Formula	Symmetry	Method	Speed of sound (longitudinal) [km s⁻¹]
MgLa₂O₄	#136	ML-DFT-r2SCAN	5.98